Cr2Ge (P3_121, #152) by ML-DFT-r2SCAN -> bulk modulus 86 GPa
DyHfB4C2 (R-3m, #166) by ML-DFT-r2SCAN -> bulk modulus 223 GPa
Ti6Li2S3O9 (C2/m, #12) by ML-DFT-r2SCAN -> bulk modulus 100 GPa
In2ZnCoLa6 (R-3, #148) by ML-DFT-r2SCAN -> bulk modulus 40 GPa
SnAg (Cmcm, #63) by ML-r²SCAN+rVV10 -> bulk modulus 74 GPa
Zn3V11TiSi (P4/mmm, #123) by ML-DFT-PBEsol -> bulk modulus 178 GPa
V2Fe4SrO12 (R3m, #160) by ML-DFT-r2SCAN -> bulk modulus 127 GPa
Ba2Ca3ZnAu4 (P4/mmm) by ML-r²SCAN+rVV10 -> bulk modulus 42 GPa